Estimates, from a fitted model

Columns: ML-estimated Poisson coefficient; ML-estimated formation enthalpy per atom [eV per atom]
Ho2Zr2O7, 0.27, -3.84
Ni3C2, 0.34, 0.13
NaGaBr6O, 0.30, -0.94
Y3Sb5O12, 0.27, -2.43
Zr12Sn5C7, 0.24, -0.94
SrGaFeO4, 0.32, -2.36
Mg3Sb0.7462As0.7462Bi0.4975Te0.01, 0.33, -0.55
Al0.2325Ga0.6975B2, 0.23, -0.02
Sr3Fe(ON)3, 0.27, -1.75
Ca3Cu5Ge9O26, 0.29, -1.94
CuH4SO6 (space group No. 15), 0.30, -1.20
Zn5.42Si6.58Ni4, 0.29, -0.29
Al0.32Mg0.48Co6.32Ti0.88, 0.32, -0.16
Mn2AlC2, 0.26, -0.15
In2Si2Te7, 0.27, -0.28
NiTe0.06S0.94 (space group No. 194), 0.32, -0.49